Predictions of a model fitted to DFT.

compound & symmetry & functional & surface formation energy [J/m²] \\
\hline
La$_2$Hf$_2$O$_7$(12-32) slab & P-3c1, trigonal & ML-r2SCAN & 1.27 \\